- Br₄Cl₄Cs₅Fr₅H₂ (C2): ML-r2SCAN+rVV10 electron density of states mass 0.51 m_e
- P2₁/c Ba₂Bi₂O₅(100) covered by Pm3̄m YMg(100): ML-r2SCAN+rVV10 with HSE06 band edges (remark: this method failed a lab check) hole barrier 2.26 eV
- Cl₅FFr₂V (I4mm), absolute temperature 300 K: ML-r2SCAN+U frequency below which heat is carried (90%) 79 cm-1